According to ML-r²SCAN+rVV10, P-3m1 SnS2(0001) on I41md NbP(001) (remark: this method failed a lab check) has a work of separation of 3.4 J/m2. According to ML-r²SCAN+rVV10, a film of bcc Cs(110) on trigonal TiS2(0001) (remark: this method failed a lab check) has a work of separation of 1.2 J/m2.